Estimates, from a fitted model

# ML-estimated elastic constant c33 [GPa]; ML-estimated thermal conductivity λ [W m⁻¹ K⁻¹]; ML-estimated average volume per atom [Å³ per atom]; ML-estimated formation enthalpy [eV per atom]; ML-estimated shear modulus [GPa]
Ge$_{3}$Br$_{5}$ = 28.6, 1.0, 30, -0.59, 8
KZnCl$_{3}$ = 32.6, 0.9, 26, -1.8, 9
Ti$_{3}$Sn = 217, 9, 17.9, -0.38, 44
TbAl$_{2}$CPt$_{2}$ = 280, 12, 15.7, -0.9, 66
TbAsS$_{4}$ = 86, 2.1, 23, -1.0, 20
Al4Ga3N7 = 384, 37, 10.9, -1.3, 120
TeBr2 = 27.0, 1.0, 34, -0.32, 7.5
KY$_{3}$ (I4/mcm, No. 140) = 33.1, 6.5, 41, 0.03, 10
Zr$_{2.33}$P$_{0.67}$ = 203, 3.6, 20, -0.9, 64
EuRhPb$_{5}$ = 88, 12, 27, -0.36, 18
MnVO4 = 123, 3.9, 12.0, -2.2, 40
BeZn$_{7}$O$_{8}$ = 220, 11, 11.4, -2.0, 50
Si$_{0.2}$Ge$_{0.8}$Se$_{2}$ = 37.7, 1.6, 27, -0.40, 13
GaFe$_{3}$C$_{3}$N$_{7}$ = 255, 6.2, 11.6, -0.04, 42
Sr0.1Ca1.9NiTe4 = 78, 3.7, 28, -1.0, 19
Rb3Ba2H7 = 33.3, 2.0, 23, -0.43, 11
SrMgP$_{2}$O$_{6}$ = 145, 2.5, 13.2, -3.0, 38
Pt3Ge = 292, 1.5, 14.8, -0.40, 59
LiFe$_{2}$NO$_{6}$ = 138, 4.2, 10.1, -1.4, 44
F$_{2}$ = 11.0, 2.3, 15.2, -0.22, 3.5
Tl$_{3}$SbSe$_{3}$ = 30.5, 0.32, 30, -0.35, 6.4
Sr$_{2}$B$_{3}$Ru$_{2}$I$_{9}$O$_{33}$ = 61, 1.3, 14.6, -1.1, 20
SrMo2BrF13 = 40.2, 1.0, 16.5, -2.7, 10
Er$_{2}$MnCuS$_{6}$ = 109, 1.6, 19.7, -1.5, 32
AgC$_{6}$ (P6/mmm, No. 191) = 128, 73, 10.9, 0.34, 57
NaGe3 = 69, 13, 23, -0.08, 21
SrSb (P6$_{3}$/mmc, No. 194) = 61, 1.9, 36, -1.1, 20
LiNbN$_{3}$ = 181, 6.0, 10.8, -0.72, 71
Sc$_{2}$H$_{2}$As$_{2}$O$_{9}$ = 166, 4.0, 11.9, -2.3, 43
LuNi$_{2}$Ga$_{2}$C = 220, 19, 13.5, -0.51, 57
LuP0.25As0.75O4 = 316, 6.6, 12.3, -2.9, 65
Sr$_{2}$EuBr$_{2}$F$_{5}$ = 69, 1.8, 18.7, -3.7, 24